{"formula": "IrMg3Ho7", "sg": "P-3, No. 147", "xc": "ML-DFT-r2SCAN", "least unscreened plasma energy over polarisations [eV]": 1.7}